Values estimated by a neural network for known or invented materials:

When a ThCu2P2 (0001)/MgTe (10-10) junction is calculated with ML-r2SCAN+rVV10 with HSE06 band edges, the VBO (ThCu2P2 − MgTe) is 1.0 eV.

When I4/m Ba2CaWO6(112) on P21/m PbTi3O7(100) is calculated with ML-r2SCAN+rVV10 with HSE06 band edges, the VBO (Ba2CaWO6 − PbTi3O7) is -1.0 eV.

We ran ML-r2SCAN+rVV10 with HSE06 band edges on a SrCuAs (0001)/ScAlN2 (100) [wurtzite (11-20)] junction and found that its VBO (SrCuAs − ScAlN2) is 2.7 eV.

When a SrO (100)/ZnGeAs2 (110) junction is calculated with ML-r2SCAN+rVV10 with HSE06 band edges, the VBO (SrO − ZnGeAs2) is -1.5 eV.

When a Sm2O2S (0001)/BaSnO3 (100) junction is calculated with ML-r2SCAN+rVV10 with HSE06 band edges (remark: 4f levels left out), the VBO (Sm2O2S − BaSnO3) is 1.2 eV.

When a Mg2NF (001)/BeSe (100) junction is calculated with ML-r2SCAN+rVV10 with HSE06 band edges, the VBO (Mg2NF − BeSe) is -1.0 eV.

When a SrSnO3 (010)/ZnP2 (001) junction is calculated with ML-r2SCAN+rVV10 with HSE06 band edges, the VBO (SrSnO3 − ZnP2) is -1.9 eV.

We ran ML-r2SCAN+rVV10 with HSE06 band edges on a BiPO4 (10-10)/ThRuSn (110) (F-43m) junction and found that its VBO (BiPO4 − ThRuSn) is -3.2 eV.

When a PdF4 (100)/NaYS2 (10-14) junction is calculated with ML-r2SCAN+rVV10 with HSE06 band edges, the VBO (PdF4 − NaYS2) is -1.5 eV.

When P-3m1 PtS2(0001) on P21/c La2SiO5(10-1) is calculated with ML-r2SCAN+rVV10 with HSE06 band edges, the VBO (PtS2 − La2SiO5) is 1.1 eV.

When a Ba2ZnN2 (101)/ThCu2P2 (0001) junction is calculated with ML-r2SCAN+rVV10 with HSE06 band edges, the VBO (Ba2ZnN2 − ThCu2P2) is -0.2 eV.

We ran ML-r2SCAN+rVV10 with HSE06 band edges on a Sb2TeSe2 (0001)/HfPdSn (110) junction and found that its VBO (Sb2TeSe2 − HfPdSn) is -0.3 eV.

When a pyrochlore Nd2Hf2O7 (110)/LaTaO4 (100) junction, lattice match 2 is calculated with ML-r2SCAN+rVV10 with HSE06 band edges (remark: 4f levels left out), the VBO (Nd2Hf2O7 − LaTaO4) is 0.2 eV.

We ran ML-r2SCAN+rVV10 with HSE06 band edges on Fm-3m SrF2(111) on P63mc AlN(11-20) and found that its VBO (SrF2 − AlN) is -4.1 eV.

When a ZnGa2O4 (100)/MgRh2O4 (110) junction is calculated with ML-r2SCAN+rVV10 with HSE06 band edges, the VBO (ZnGa2O4 − MgRh2O4) is -2.0 eV.

We ran ML-r2SCAN+rVV10 with HSE06 band edges on a rhombohedral LaAlO3 (01-12)/Rb2Se (111) junction, lattice match 2 and found that its VBO (LaAlO3 − Rb2Se) is -0.9 eV.